| Compound | Theory | Remark | Conduction band offset (insulator relative to the semiconductor) [eV] |
|---|---|---|---|
| In₀.₇Ga₀.₃O₁.₅/gallium nitride | ML-r²SCAN with hybrid band edges | a learned potential made the glass; this method failed a lab check | -1.3 |
| amorphous La0.8Sc0.2O1.29N0.14 on GaN | ML-r²SCAN with hybrid band edges | a learned potential made the glass; this method failed a lab check | 1.3 |
| Al₀.₈Y₀.₂O₁.₂₉N₀.₁₄/silicon | ML-r²SCAN with hybrid band edges | a learned potential made the glass; this method failed a lab check | 1.5 |
| MgTiS₃/gallium nitride | ML-r²SCAN with hybrid band edges | a learned potential made the glass; this method failed a lab check | 0.6 |
| amorphous Ge0.7Y0.3O1.85 on GaN | ML-r²SCAN with hybrid band edges | a learned potential made the glass; this method failed a lab check | 1.2 |
| La₀.₉Sc₀.₁O₁.₅/1L-MoS₂ | ML-r²SCAN with hybrid band edges | a learned potential made the glass; this method failed a lab check | 3.7 |
| amorphous Ge0.5Mg0.5O0.91N0.39 on InGaAs2 | ML-r²SCAN with hybrid band edges | a learned potential made the glass; this method failed a lab check | 1.7 |
| Tm₀.₆Hf₀.₄O₁.₇/4H-SiC | ML-r²SCAN with hybrid band edges | a learned potential made the glass; this method failed a lab check; 4f levels left out | 0.4 |
| amorphous BaGeO3 on 4H-SiC | ML-r²SCAN with hybrid band edges | a learned potential made the glass; this method failed a lab check | 0.2 |
| calcium oxide/4H-SiC | ML-r²SCAN with hybrid band edges | a learned potential made the glass; this method failed a lab check | -0.6 |
| amorphous BN on 4H-SiC | ML-r²SCAN with hybrid band edges | a learned potential made the glass; this method failed a lab check | 2.2 |
| amorphous Hf0.8Si0.2O2 on monolayer WSe2 | ML-r²SCAN with hybrid band edges | a learned potential made the glass; this method failed a lab check | 1.6 |
| La₀.₇B₀.₃O₁.₅/1L-WSe₂ | ML-r²SCAN with hybrid band edges | a learned potential made the glass; this method failed a lab check | 3.1 |
| Y₀.₉Ti₀.₁O₀.₉₄N₀.₄/1L-WS₂ | ML-r²SCAN with hybrid band edges | a learned potential made the glass; this method failed a lab check | 2.5 |
| amorphous Si0.7Nd0.3O1.85 on monolayer WS2 | ML-r²SCAN with hybrid band edges | a learned potential made the glass; this method failed a lab check; 4f levels left out | 2.5 |
| Zr₀.₈Tm₀.₂O₁.₉/InGaP₂ | ML-r²SCAN with hybrid band edges | a learned potential made the glass; this method failed a lab check; 4f levels left out | 1.6 |